| compound | symmetry | case | theory | remark | result |
|---|---|---|---|---|---|
| Ti2VO5 | C2/c | (001) surface | ML-r2SCAN meta-GGA | - | surface energy 1.39 J/m2 |
| Sc5CdTe4 | I4/m, no. 87 | - | ML-r2SCAN meta-GGA | - | room-temperature resistivity 58 μΩ cm |
| Sc7Ni5RhSe10 | Imm2, no. 44 | - | ML-r²SCAN+rVV10 | - | estimated E_gap 0.00 eV |
| a-Si0.5Al0.38B0.12O1.476N0.182 | - | - | ML-r²SCAN with HSE06's shift | a learned potential made the glass; this method failed a lab check | estimated Tauc-plot optical bandgap 6.09 eV |
| amorphous La0.6Ta0.4O1.9 on 4H-SiC | - | - | ML-r²SCAN with hybrid band edges | a learned potential made the glass; this method failed a lab check | CBO (La0.6Ta0.4O1.9 relative to 4H-SiC) 0.41 eV |
| cubic Ta (110)/orthorhombic Cu3PSe4 (010) contact | - | - | ML-r²SCAN+rVV10 with HSE06 band edges | this method failed a lab check | electron barrier height 0.64 eV |
| amorphous 38.9In2O3-38.1Ga2O3-23ZnO (mol%) | - | - | ML-r²SCAN+rVV10 | a learned potential made the glass | formation energy per atom -1.85 eV/atom |
| Nb2CrPt9(103) surface | P4/mmm, no. 123 | - | ML-RPBE | - | N adsorption energy (RPBE) -0.26 eV |
| Al24SnGe4TcO48 | C2/m | - | ML-r2SCAN meta-GGA | without LO-TO splitting | highest-frequency Γ mode without LO–TO splitting 956 cm^-1 |
| PdCoO2 (01−12) (delafossite structure)/Tl (0001) interface | - | - | ML-r²SCAN+rVV10 | this method failed a lab check | work of interfacial separation per unit area 1.33 J/m2 |
| YTaO4 (yttrium tantalate) | P2/c, no. 13 | - | ML-HSE06 hybrid DFT | without LO-TO splitting | highest-frequency Γ mode without LO–TO splitting 833 cm^-1 |
| Fe59Si22Zr19 amorphous alloy | - | - | ML-r2SCAN meta-GGA | a learned potential made the glass | density 6.72 g/cm3 |